Machine-learning estimates, not calculations

{"compound": "monoclinic hafnium oxide", "space_group": "P2_1/c, no. 14", "system": "interstitial vanadium atom next to a nitrogen substitutional on oxygen", "method": "ML-estimated hybrid DFT (HSE06)", "binding energy (positive if they attract) (N_O(+4) + vanadium_i(+3) → N_O–vanadium_i(+7)) [eV]": -1.98}